# Output of a DFT surrogate for real and hypothetical materials (not first-principles results)

ML-r²SCAN run on ZrCoCuAl [F-43m] finished: absorption cross section per unit volume of a small sphere in water from 400 to 700 nm = 14.8 μm²/μm³